hexagonal Ni16ReZr7 (P6/mmm, no. 191) by ML-r²SCAN => shear elastic modulus 81 GPa
monoclinic Sn5Dy3Pb3LiO18 (P2_1/m, no. 11), (10-1)-oriented surface by ML-r²SCAN (remark: 4f levels left out) => ionization energy 5.4 eV
rhombohedral ScCsSi2F12 (R-3m, no. 166), (10-11)-oriented surface, from the bulk band edges by ML-HSE06 => ionization energy 11.3 eV
orthorhombic Li2KI3 (Cmcm, no. 63) by ML-HSE06 => estimated band gap Eg 5.1 eV